titanium ditelluride/single-layer germanium selenide junction; ML-r2SCAN+rVV10 with HSE06 band edges (remark: this method failed a lab check); n-type Schottky barrier 1.62 eV
ruthenium aluminide (110)/single-layer platinum ditelluride junction; ML-r2SCAN+rVV10 with HSE06 band edges (remark: this method failed a lab check); n-type Schottky barrier 0.96 eV